These calculated values have been blurred a little, so none is exact.

Property: segregation energy from the bulk; system: substitutional As on Si site 1 (3 Ge and 1 Si neighbors) in layer 1 of the a-Ti0.50(Si,Ge)0.50/Si0.5Ge0.5 interface (sample 15); approximate r2SCAN (Ansatz, unrelaxed) value: about -1.11 eV.
As for a pair made of a Zn dopant on an In site and a vacant P site in zinc-blende InP, the binding energy (positive if they attract) (between neutral defects) with approximate HSE comes out at about 1.88 eV.
The value we adopt for the approximate HSE binding energy (positive if they attract) (between neutral defects) of a pair made of a Hf dopant on an Y site and a N dopant on an O site in bixbyite Y2O3 is 2.97 eV.
The table lists the approximate PBE0 binding energy (positive if they attract) (B_Si(-1) + Hf_Si(-1) → B_Si–Hf_Si(-2)) for a pair made of a B dopant on a Si site and a Hf dopant on a Si site in β-Si3N4 (P6_3/m) (remark: some electrons of B_Si–Hf_Si(-2) may be the host's own) as -0.21 eV.
Density functional theory with approximate r2SCAN+rVV10 puts the work of separation for P63/mmc SrIn2P2(0001) on P-3m1 Ge2Sb2Te5(0001) at 1.0 J/m².
For germanium substituted for gallium or indium at the interface between In0.25Ga0.75As and the GaAs(001) substrate (0.78×10¹⁴/cm²), the segregation energy (from the interior of GaAs) at the approximate r²SCAN level of theory is about -0.04 eV.
The approximate r²SCAN number for the energy relative to the main interface site (as an interstitial, in the interior of AlAs) of Cu as an interstitial at the interface of AlAs on GaAs(001) (1.56×10¹⁴ per cm²) is about 0.03 eV.
Applied to a pair made of a substitutional Ga impurity and a substitutional N impurity in diamond cubic Si, approximate HSE gives the binding energy (positive if they attract) (between neutral defects) as 2.0 eV.
The partition energy (inside Ge less inside Si) obtained with approximate HSE for beryllium occupying Ge or Si lattice sites at the interface of germanium on (001)-oriented silicon (1.69×10¹⁴/cm²) is -1.4 eV.
Approximate r2SCAN+rVV10 with HSE06 band edges puts the hole barrier from the lower sheet into the upper for a bilayer with LaOI on top of WTeS (remark: this method failed a lab check: barrier for holes) at about 0.83 eV.
Approximate HSE | a pair made of a Li dopant on a Zn site and a N dopant on a Se site in zinc-blende ZnSe (F-43m) | binding energy (positive if they attract) (between neutral defects) | about 0.9 eV
The approximate r2SCAN+rVV10 with HSE06 band edges functional places the conduction offset (film less substrate) for a trigonal La2O3 (0001)/rhombohedral MgCN2 (01-12) heterostructure at about -1.16 eV.
